Surrogate-model predictions

Q: What does ML-HSE give for As on Ti's site next to Ni on Ti's site in anatase TiO2 [I41/amd]?
A: The binding energy of the complex (isolated defects minus complex) for As(Ti) (q = +1) + Ni(Ti) (q = -2) → (As(Ti)-Ni(Ti)) (q = -1) is 0.36 eV.

Task: estimate the estimated HSE result for the Fe–H complex (Fe(i)–H(i)) in cubic diamond (C).
Answer: binding energy of the complex (isolated defects minus complex) for E_F at the VBM -0.09 eV